crystal  symmetry  method  maximum ω_LO(Γ) [1/cm]
AgZn2AlTe4  I-42m, No. 121  ML-r2SCAN+rVV10  326
Li2TiWO6  R3, No. 146  ML-r²SCAN  914
ZnTeO4  C2/c  ML-r²SCAN  805
MgBeAu2F10  P-1, No. 2  ML-r²SCAN  871